Calculated results with some random noise added

Task: estimate the approximate HSE06 hybrid DFT result for Si at the Zr position adjacent to N at the O position (SiZr–NO) in monoclinic ZrO2.
Answer: transition level above valence band (+3/+2) 2.73 eV

Task: estimate the approximate HSE06 hybrid DFT result for a B vacancy adjacent to Al at the B position (VB–AlB) in hexagonal BN (remark: Al_B–v_B(-2) has rearranged away from the named sites).
Answer: transition level above valence band (-1/-2) 3 eV

Q: What does approximate HSE06 hybrid DFT give for H at an interstitial site adjacent to In at the Hf position (H_i–In_Hf) in monoclinic HfO2?
A: The transition level above valence band (+1/0) is 0.04 eV.

Task: estimate the approximate HSE06 hybrid DFT result for O at the N position adjacent to C at the Si position (ON–CSi) in β-Si3N4.
Answer: transition level above valence band (+1/0) 3.42 eV